Rb2Bi2Si3O12 [P213] / ML-r2SCANh (remark: without LO-TO splitting) / highest zone-center phonon: 1034 cm-1
Na₂Mn₂(C₂O₄)(SiO₃)₂·2H₂O [C2/c] / ML-HSE06 hybrid DFT / predicted band gap: 3.9 eV
CaLa2O4 [R-3m], (01-18) surface / ML-r2SCAN+rVV10 / ionization potential: 4.6 eV
Co2Ge3Te3 [R-3] / ML-r2SCAN+D4 / shear modulus: 71 GPa